According to ML-HSE06 hybrid DFT, HgZn2In4Se9 in P1 has an electronic permittivity of 6.80.
According to ML-r2SCAN+rVV10 with HSE06 band edges, PdCoO2(0001)/SrZn2As2(0001) (remark: this method failed a lab check) has an electron barrier of 0.41 eV.
At the ML-r2SCAN meta-GGA level, Fe3PdAs4 in Cm shows a plasma frequency of 2.35 eV.
According to ML-GGA-PBEsol, InFe4Ga8 in I4/mmm has a resistivity at 300 K of 40.0 μΩ cm.
According to ML-HSE06 hybrid DFT, Sr2Be2ThO6 in P21 has an estimated band gap of 5.82 eV.
According to ML-r2SCAN with HSE06's shift, amorphous B21.7Ge9.8Ta4.7O63.8 (remark: a learned potential made the glass; this method failed a lab check) has an estimated Tauc gap of 5.62 eV.
At the ML-HSE06 hybrid DFT level, kesterite Cu2MgSnS4 shows an estimated band gap of 1.52 eV.
According to ML-r2SCAN with HSE06 band edges, ScIr on α-Ga2O3(11-20) (remark: this method failed a lab check) has an electron barrier of 0.47 eV.
According to an ML model of a dielectric-dependent hybrid+SOC, the KSb0.5Ta0.5O3/Sr0.5Ca0.5Zr0.75Ti0.25O3 interface (substrate: NdScO3(001)) (remark: this method failed a lab check) has a hole barrier from the first layer into the second of -0.17 eV.
At the ML-r2SCAN+rVV10 with HSE06 band edges level, F-43m InP(110) on F-43m SiGe(110) shows a valence offset (film less substrate) of -0.85 eV.
According to ML-r2SCAN+rVV10, the PrMg(110)/RuO2(100) interface (remark: this method failed a lab check) has a work of separation of 5.07 J/m².
According to ML-r2SCAN+rVV10, the (01-11) NaAl2TaN4 surface in P-3m1 has a surface energy of 1.74 J/m².
According to ML-HSE06+D3, TiBr2 in P63/mmc has an estimated band gap of 1.55 eV.
At the ML-r2SCAN meta-GGA level, Ti9CrAgPd2Rh3 in P-42m shows an estimated band gap of 0.00 eV.
At the ML-r2SCAN with HSE06 band edges level, the point defect Sc(Al) in Al2SiO5 in Pnma (remark: further charges may be stable) shows a transition level above valence band (0/-1) of 6.67 eV.
At the ML model of a dielectric-dependent hybrid+SOC level, the SrTiO3/NaSb0.25Nb0.75O3 interface (substrate: SrTiO3(001)) (remark: this method failed a lab check) shows a hole barrier from the first layer into the second of 0.55 eV.
According to ML-r2SCAN meta-GGA, LaOCl in P4/nmm (remark: without LO-TO splitting) has a highest zone-center phonon frequency of 458 cm⁻¹.
According to ML-r2SCAN meta-GGA, the (041) LaMn2GeC surface in Cmcm has a surface energy of 1.42 J/m².
At the ML model of a dielectric-dependent hybrid+SOC level, Sr0.5Pb0.5ZrO3/PbSnO3 on BaZr0.25Ge0.75O3(001) (remark: this method failed a lab check) shows a hole barrier from the first layer into the second of 0.47 eV.
At the ML-r2SCAN+rVV10 level, an In(101) coating on Ga2O3(0001) (corundum type) (remark: this method failed a lab check) shows a work of separation of 0.95 J/m².
According to ML-r2SCAN+rVV10, the point defect Vac(Se)[0] in Ir4TeSe5 in P21212 (under selenium-rich conditions) has a formation energy of 3.07 eV.
According to ML-r2SCAN+U, Cu2MnTh2O8 in C2/m has an estimated band gap of 1.28 eV.
According to ML-r2SCAN with HSE06 band edges, ZrGa on Ga2AsP(110) (remark: this method failed a lab check) has an electron barrier of 0.95 eV.
According to ML-r2SCAN+rVV10, Ta2TlGa3B6O20 in Cc has a mean electron effective mass of 1.27 electron masses.
According to ML-r2SCAN meta-GGA, the point defect Vac(Zn)[0] in ZrZn3Al2 in P4/mmm (under zinc-rich conditions) has a formation energy of 0.65 eV.
According to ML-r2SCAN meta-GGA, the (101) Nd4Mg2Pd2RhPb2 surface in P-42m has a work function of 3.24 eV.
At the ML-HSE06 hybrid DFT level, Te4AsPWSe2 in P1 shows an estimated band gap of 0.65 eV.
According to ML-r2SCAN with HSE06's shift, amorphous Si–Ca–O–N (31.3 at.% Si, 7.3 at.% Ca, 44.2 at.% O and 17.2 at.% N) (remark: a learned potential made the glass; this method failed a lab check) has an estimated Tauc gap of 5.55 eV.
At the ML-r2SCAN meta-GGA level, Ti5VGa2 in P-4m2 shows a resistivity at 300 K of 121 μΩ cm.
According to ML-r2SCAN+rVV10 with HSE06 band edges, Al(111)/PbS(100) (remark: this method failed a lab check) has an electron barrier of -0.22 eV.
At the ML-r2SCAN meta-GGA level, Er3Si5 on AlGaAs2(001) shows an interface energy of -0.01 J/m².
At the ML-r2SCAN+rVV10 level, amorphous SiC3.348 (mass density 2.855 g cm⁻³) (remark: a learned potential made the glass) shows a formation energy of 0.53 eV/atom.